Formula  Space group  Method  Result
C15b Be$_{5}$Au  -  ML-r2SCAN meta-GGA  modulus of rigidity (G) 129 GPa
Al$_{2}$RhMg  P4$_{2}$/mnm, #136  ML-HSE06 hybrid DFT  estimated energy band gap 0.00 eV